Estimates, from a fitted model

The ML-estimated highest phonon frequency of Cd2Sb0.7Ta0.3N3 is 793 cm-1.
The ML-estimated highest phonon frequency of GaAgP$_{2}$O$_{7}$ is 1154 cm-1.
The ML-estimated highest phonon frequency of Cs7Bi4IBr18 is 184 cm-1.
The ML-estimated highest phonon frequency of Li$_{2}$MnCuPdO$_{4}$ is 605 cm-1.
The ML-estimated highest phonon frequency of BeAl1.7917Sc0.2Cr0.0067Fe0.0016O4 is 981 cm-1.
The ML-estimated highest phonon frequency of Li$_{2}$Mn$_{3}$AlO$_{8}$ [Fd$\bar{3}$m] is 664 cm-1.
The ML-estimated highest phonon frequency of MgO$_{6}$Sr$_{2}$Te [Fm$\bar{3}$m] is 768 cm-1.
The ML-estimated highest phonon frequency of Dy2ZnO4 is 675 cm-1.